All values below are estimates from a machine-learned model of what the named method would give, not calculations or measurements. Some random noise has been added.

Modelling Hf0.5Zr0.5O2 in hafnia's polar orthorhombic form, with Hf and Zr in alternate (001) planes containing Fe on the Zr sublattice and a vacant O site as nearest neighbours with ML-HSE06, one finds that the neutral-pair binding energy is about 3.9 eV.
When a defect pair in BAs (F-43m) with the Ca_B substitutional defect next to an interstitial C atom is treated with ML-HSE06, the pairing energy (isolated neutral defects minus neutral pair, positive if bound) is 1.9 eV.
Note that the ML-r2SCAN minimum segregation energy (interface minus semiconductor interior, at the most favourable site) for the Ta_i defect at the amorphous Ca0.8Ge0.2O1.2/SiGe(001) interface (remark: an idealized interface; a learned potential made the glass) is -2.82 eV.
The ML-r2SCAN result for the impurity-modified work of separation of V(110) deposited over Ti at a coverage of 1/2 ML on TeO2(101) (paratellurite structure) (remark: not checked against measurements) is about 0.3 J/m².
Evaluating the impurity-modified work of separation for an overlayer of Sn(100) on V-ended SrVO3(001) (cubic perovskite structure) with F impurities at 5.5e14 cm⁻² at the buried interface (remark: this method has passed no lab check, and failed one on pairs that react) with ML-r2SCAN+rVV10 gives 1.0 J/m².
Within the ML-HSE06 approximation, the binding energy (cost of moving the two defects far apart, all species neutral) for one Zr atom in an interstitial position paired with the Pt interstitial at nearest-neighbour distance in Ge takes the value 1.4 eV.
Here the relaxed separation work (lower of the values for leaving the impurity on the film or on the substrate) for Cu(111) on CaO(001) (rock salt structure) with F at a coverage of 0.13 ML where the two meet (remark: this method failed a lab check: a work of adhesion's change between two substrates) is given by ML-r2SCAN+rVV10 as about 0.9 J/m2.
[ML-HSE06] The binding energy for one Ru atom in an interstitial position and interstitial Pt on neighbouring sites in cuprite Cu2O (remark: all defects neutral) is about 2.4 eV.
Entry for a single Se atom replacing O with interstitial Ta as its nearest neighbour in fluorite CeO2: ML-HSE06 pair binding energy (neutral charge states, negative if unbound) = -0.3 eV.
System: substitutional Nb on the Si site and an interstitial Zr atom side by side in silicon; functional: ML-HSE06; pair binding strength (energy by which the neutral pair lies below its separate neutral constituents): 2.1 eV.
The bulk-to-interface segregation energy that ML-r2SCAN assigns to a single Li interstitial at the plane of contact between La5Si3 and Si(001) (remark: an idealized interface) is -0.5 eV.
We report the ML-r2SCAN minimum segregation energy (interface minus semiconductor interior, at the most favourable site) for one W atom in an interstitial position at an interface site in the PdIn/Ge(001) stack (remark: an idealized interface) as -2.09 eV.
[ML-r2SCAN+rVV10] The work of separation after relaxation for an overlayer of Bi(0001) on Mo-ended SrMoO3(001) (cubic perovskite structure) with 6.4 atoms of Si per square nanometre at the buried interface (remark: this method has passed no lab check, and failed one on pairs that react) is 0.8 J/m².
